All results below come from a machine-learned surrogate that estimates what the named method would give; none is a calculation or measurement. Some random noise has been added.

At the ML-predicted HSE06 level, the pairing energy (isolated neutral defects minus neutral pair, positive if bound) for the nearest-neighbour configuration of the Ru_Sn substitutional defect and an interstitial C atom in SnO2 is 2.35 eV.
Evaluating the pair binding energy for an interstitial Cu atom adjacent to S at an interstitial site in BeO (remark: all defects neutral) with ML-predicted HSE06 gives 5.33 eV.
ML-predicted HSE06 puts the defect binding energy (pair and separate parts all uncharged, positive means bound) for an interstitial Cr atom in the first coordination shell of substitutional Te on the O site in MgO (Fm-3m) at 1.1 eV.
In this work, the pair binding energy (neutral charge states, negative if unbound) for the 1NN complex of Ag substituting for La with the Ag_i defect in rhombohedral LaAlO3 at the ML-predicted HSE06 level is 6.2 eV.
